Within ML-r2SCAN+rVV10, BeHg$_{3}$Te$_{4}$ (I$\bar{4}$2m, tetragonal) (temperature: 300 K) is found to have a lattice thermal diffusivity of 0.47 mm²/s.
AlYBa$_{3}$O$_{6}$ (P2$_{1}$2$_{1}$2$_{1}$, orthorhombic) (temperature: 300 K) was studied in ML-r2SCAN meta-GGA, where its lattice thermal diffusivity equals 1.08 mm²/s.
Within ML-r2SCAN meta-GGA, ZrLa$_{2}$CaO$_{6}$ (R3, rhombohedral) (temperature: 300 K) is found to have a lattice thermal diffusivity of 1.76 mm²/s.
Be2CON2 (P63mc) (at 300 K) was studied in ML-r2SCAN+rVV10, where its lattice thermal diffusivity equals 25.4 mm²/s.
Within ML-r2SCAN meta-GGA, monoclinic MnCe₂Se₄ (Pc, No. 7) (temperature: 300 K) is found to have a lattice thermal diffusivity of 0.61 mm²/s.
MnHfP$_{2}$O$_{8}$ (I$\bar{4}$m2, tetragonal) (temperature: 300 K) was studied in ML-r2SCAN+U, where its lattice thermal diffusivity equals 3.38 mm²/s.
FeTi2GeO6 (R3) (at 300 K) was studied in ML-r2SCAN+U, where its lattice thermal diffusivity equals 1.03 mm²/s.
NiLa$_{4}$O$_{7}$ (Fmm2, orthorhombic) (temperature: 300 K) was studied in ML-r2SCAN meta-GGA, where its lattice thermal diffusivity equals 0.95 mm²/s.
Within ML-r2SCAN meta-GGA, cesium nickel bromide (Pm$\bar{3}$m, cubic) (temperature: 300 K) is found to have a lattice thermal diffusivity of 0.95 mm²/s.
Al$_{5}$As$_{3}$S$_{3}$ (Pmm2, orthorhombic) (temperature: 300 K) was studied in ML-r2SCAN meta-GGA, where its lattice thermal diffusivity equals 14.1 mm²/s.
HoCsTe$_{2}$ (R$\bar{3}$m, rhombohedral) (temperature: 300 K) was studied in ML-r2SCAN+rVV10, where its lattice thermal diffusivity equals 2.17 mm²/s.
Within ML-r2SCAN+rVV10, Ga$_{2}$MnTeS$_{3}$ (P1, triclinic) (temperature: 300 K) is found to have a lattice thermal diffusivity of 4.4 mm²/s.
La2WO5(O2) (P21/c) (at 300 K) was studied in ML-r2SCAN meta-GGA, where its lattice thermal diffusivity equals 0.76 mm²/s.
Within ML-r2SCAN meta-GGA, rubidium gadolinium bis(molybdate) (P2/c, monoclinic) (temperature: 300 K) is found to have a lattice thermal diffusivity of 0.59 mm²/s.
Within ML-r2SCAN meta-GGA, Tl$_{3}$YS$_{6}$ (P2$_{1}$/m, monoclinic) (temperature: 300 K) is found to have a lattice thermal diffusivity of 0.49 mm²/s.
Within ML-r2SCAN meta-GGA, ReSr$_{2}$LiO$_{6}$ (Fm$\bar{3}$m, cubic) (temperature: 300 K) is found to have a lattice thermal diffusivity of 0.76 mm²/s.
Within ML-r2SCAN meta-GGA, Al2Cu2Ge2RuSe5 (P-1) (at 300 K) is found to have a lattice thermal diffusivity of 2.59 mm²/s.
VMo$_{6}$Rb$_{2}$Br$_{18}$ (P3, trigonal) (temperature: 300 K) was studied in ML-r2SCAN+U, where its lattice thermal diffusivity equals 0.303 mm²/s.
Within ML-r2SCAN meta-GGA, BaSiTeO6 (P-31c) (at 300 K) is found to have a lattice thermal diffusivity of 4.2 mm²/s.
Within ML-r2SCAN meta-GGA, RhAsS (P2$_{1}$3, cubic) (temperature: 300 K) is found to have a lattice thermal diffusivity of 14.3 mm²/s.
AlYTe$_{3}$ (P$\bar{1}$, triclinic) (temperature: 300 K) was studied in ML-r2SCAN+rVV10, where its lattice thermal diffusivity equals 1.34 mm²/s.
Ti$_{2}$GdLaSe$_{2}$O$_{5}$ (C2/m, monoclinic) (temperature: 300 K) was studied in ML-r2SCAN+U, where its lattice thermal diffusivity equals 1.64 mm²/s.
Within ML-r2SCAN meta-GGA, AlScSe3 (Pnma) (at 300 K) is found to have a lattice thermal diffusivity of 3.21 mm²/s.
Sn$_{2}$InSr$_{4}$Rb$_{3}$S$_{9}$ (P2$_{1}$, monoclinic) (temperature: 300 K) was studied in ML-r2SCAN meta-GGA, where its lattice thermal diffusivity equals 0.63 mm²/s.